1. Li3YSe3 [R-3], (10-11) surface: ML-r²SCAN ionization potential 5.2 eV
2. RhTa₂Zr₂ [I4/mmm]: ML-r²SCAN formation energy -0.3 eV per atom
3. Se₄VW [P6̄m2]: ML-HSE06 predicted band gap 0.4 eV
4. Al₂CoFe₄Hf [R3m]: ML-r²SCAN bulk modulus 141 GPa
5. amorphous Hf₀.₆₆Nb₀.₁₇La₀.₁₇Ox: ML-r2SCAN with HSE06's shift (remark: a learned potential made the glass; this method failed a lab check) predicted Tauc gap 4.5 eV
6. SrCdInCl5 [I4/mcm]: ML-r²SCAN formation energy -1.8 eV per atom
7. N₂Sn₂Ti₃V(0001) surface [P3m1]: ML-r²SCAN work function 4.8 eV
8. CNNd [C2/m]: ML-r²SCAN static dielectric constant 16
9. film of Li₃N (101̄0) on Ca₃PN (110): ML-r2SCAN+rVV10 (remark: this method failed a lab check) work of separation 1.2 J/m²
10. amorphous Sr53Y35Ta7Sb5 oxide: ML-HSE06 (remark: a learned potential made the glass) predicted gap with tail states 4.3 eV
11. CrO₄Zn(011) surface [Cmcm], from the bulk band edges: ML-HSE06 ionization potential 9.0 eV
12. MnSeS4 [P2/m]: ML-r2SCAN+rVV10 hole mass 0.6 m_e
13. CdS₃Sr₂ [P3̄m1]: ML-r2SCAN+rVV10 mean electron effective mass 0.4 electron masses
14. C₄H₁₂N₁₀O₈(001) surface [P1̄]: ML-r2SCAN+rVV10 ionization potential 6.4 eV
15. PdCu [Pm-3m]: ML-r²SCAN (remark: without LO-TO splitting) highest zone-center phonon frequency 212 cm⁻¹
16. Te2Ag8Ga [C2/m]: ML-r²SCAN plasma frequency 4.0 eV